Surrogate-model predictions

With ML-predicted r2SCAN+rVV10, we obtain for a cubic YZn(100)/A15 Nb3Au(110) stack a work of separation W_sep of 3.6 J/m². Calculations on a tetragonal Th2N2Te(101)/trigonal La2O2Se(0001) stack with ML-predicted r2SCAN+rVV10 yield a work of separation W_sep of 0.9 J/m². With ML-predicted r2SCAN+rVV10, we obtain for Fm-3m TaN(100) on Pm-3m YZn(100) a work of separation W_sep of 2.8 J/m². Calculations on a L12 Ni3Si(110)/orthorhombic IrSi(010) stack with ML-predicted r2SCAN+rVV10 yield a work of separation W_sep of 4.2 J/m². With ML-predicted r2SCAN+rVV10, we obtain for I41/amd Sn(100) on P2/c ScNbO4(010) (remark: this method failed a lab check: work of separation) a work of separation W_sep of 0.4 J/m². Calculations on Pnma IrGe(001) on P4/mbm YB4(100) with ML-predicted r2SCAN+rVV10 yield a work of separation W_sep of 2.7 J/m². Calculations on a δ-UO3(110)/cubic CdS(110) stack with ML-predicted r2SCAN+rVV10 yield a work of separation W_sep of 1 J/m². Calculations on a cubic Co2MnGa(100)/orthorhombic BiInO3(110) stack with ML-predicted r2SCAN+rVV10 (remark: this method failed a lab check: work of separation) yield a work of separation W_sep of 1.8 J/m². With ML-predicted r2SCAN+rVV10, we obtain for an orthorhombic V3B4(001)/rhombohedral Sb(0001) stack a work of separation W_sep of 2 J/m². With ML-predicted r2SCAN+rVV10, we obtain for a tetragonal FePd(101)/rhombohedral PtTe(0001) stack a work of separation W_sep of 1.6 J/m². With ML-predicted r2SCAN+rVV10, we obtain for the Ti-terminated Ti5Si3(0001) (Mn5Si3 structure)–La(001) interface (remark: this method has passed no lab check, and failed one on pairs that react) a work of separation W_sep of 2.5 J/m². Calculations on the B-terminated ReB2(0001) (rhenium diboride structure)–La(111) interface with ML-predicted r2SCAN+rVV10 (remark: this method has passed no lab check, and failed one on pairs that react) yield a work of separation W_sep of 3.5 J/m². Calculations on Fm-3m SrSe(100) on Fm-3m LiF(100) with ML-predicted r2SCAN+rVV10 yield a work of separation W_sep of 0.3 J/m². Calculations on a cubic Hg3S2Cl2(100)/cubic KZnF3(100) stack with ML-predicted r2SCAN+rVV10 yield a work of separation W_sep of 0.5 J/m². With ML-predicted r2SCAN+rVV10, we obtain for a cubic ZrRh3(100)/bcc Na(100) stack a work of separation W_sep of 1.6 J/m². With ML-predicted r2SCAN+rVV10, we obtain for Pm-3m NbIr3(100) on P-6m2 ZrTe(11-20) a work of separation W_sep of 3.4 J/m². With ML-predicted r2SCAN+rVV10, we obtain for a hexagonal Hf(0001)/tetragonal Sn(100) stack a work of separation W_sep of 2.9 J/m². Calculations on an orthorhombic PdSi(011)/tetragonal Ga2Te5(100) stack with ML-predicted r2SCAN+rVV10 (remark: this method failed a lab check: work of separation) yield a work of separation W_sep of 0.8 J/m². With ML-predicted r2SCAN+rVV10, we obtain for a hexagonal C(0001)/rhombohedral SbI3(0001) stack (remark: this method failed a lab check: work of separation) a work of separation W_sep of 0.2 J/m². With ML-predicted r2SCAN+rVV10, we obtain for a fcc Cu(111)/cubic Cs2SnCl6(111) stack (remark: this method failed a lab check: work of separation) a work of separation W_sep of 0.7 J/m². With ML-predicted r2SCAN+rVV10, we obtain for Pm-3m TmIn3(100) on Pm-3m BaZrO3(100) (remark: this method failed a lab check: work of separation) a work of separation W_sep of 1.2 J/m². Calculations on an orthorhombic CsO(011)/rock-salt MgO(100) stack with ML-predicted r2SCAN+rVV10 yield a work of separation W_sep of 0.2 J/m². With ML-predicted r2SCAN+rVV10, we obtain for an A15 Nb3Au(100)/cubic MgPd(111) stack a work of separation W_sep of 3.5 J/m². With ML-predicted r2SCAN+rVV10, we obtain for P-3m1 MgBr2(0001) on Cmme Pb2OClF(001) a work of separation W_sep of 0.2 J/m². Calculations on Pm-3m YZn(100) on P-6m2 NbN(10-10) with ML-predicted r2SCAN+rVV10 yield a work of separation W_sep of 3.2 J/m². Calculations on P4/mmm TaRu(101) on R-3 BaSnF6(01-12) with ML-predicted r2SCAN+rVV10 (remark: this method failed a lab check: work of separation) yield a work of separation W_sep of 2.2 J/m². With ML-predicted r2SCAN+rVV10, we obtain for the C-terminated W2C(110) (ζ-Fe2N structure)–Ga(010) interface (remark: this method has passed no lab check, and failed one on pairs that react) a work of separation W_sep of 2.2 J/m². Calculations on P63/mmc MoSe2(0001) on F-43m BP(111)B with ML-predicted r2SCAN+rVV10 yield a work of separation W_sep of 0.4 J/m². With ML-predicted r2SCAN+rVV10, we obtain for a cubic DyH2(110)/tetragonal MgF2(110) stack (remark: this method failed a lab check: work of separation) a work of separation W_sep of 0.9 J/m². Calculations on a tetragonal Nb3B2(100)/orthorhombic Ba5Sb4(100) stack with ML-predicted r2SCAN+rVV10 (remark: this method failed a lab check: work of separation) yield a work of separation W_sep of 2 J/m². With ML-predicted r2SCAN+rVV10, we obtain for a cubic TiN(100)/cubic ZrO2(111) stack (remark: this method failed a lab check: work of separation) a work of separation W_sep of 1.5 J/m². Calculations on Pmn21 WTe2(001) on C2/m CuNbO3(110) with ML-predicted r2SCAN+rVV10 (remark: this method failed a lab check: work of separation) yield a work of separation W_sep of 0.4 J/m².